Estimates, from a fitted model

compound | ML-estimated Debye temperature [K]
CsHoO2 is 301
BaNiYO4 is 374
Sr2InNi4P5 is 317
LiBi2 is 125
Zr3SiC2 is 595
V0.25Ta0.75 (space group Im-3m, #229) is 256
BiTi is 218
Sr3Sc5Al3Ge6 is 349
KEuSn is 167
Nb2VCu2 is 339
NdSi1.2Cu2Ge0.8 is 384
Fe0.96SbRu0.04 is 315
Tl3SbSe3 is 107
Ti3FeSiNi3W is 435
Sr2Ag5O6 is 258
GdCo3Ru4O12 is 481
Yb2.15Rh4.97Ni0.03B2 (space group P4/mbm) is 276
Ce(Ge3P)4 is 320
IrAu2 is 223
Hf0.79Ta0.21 is 157
Zr5Ge2.31Ru0.69 is 311
LuOs3Sb2 is 255
DyGa4W2 is 337
GdBr3O9 is 255
LiBe3Pt is 454
Pd0.2Rh0.8 is 441
Bi2CuMnO6 (space group P21/c, #14) is 311
Ba3S6NiRh is 250
TiYGe4 is 379
Cu7Cr3S2 is 299
Ir10Ni10Zr40Mn40 is 310
Sr0.95Mn2Ba0.05Sb2 is 235